{"formula": "tetragonal CdMg4S5", "sg": "I-4m2, No. 119", "case": "Cd_S center", "xc": "ML-DD-RSH-CAM", "remark": "further charges may be stable", "acceptor ionization energy (0/-1) [eV]": 4.4}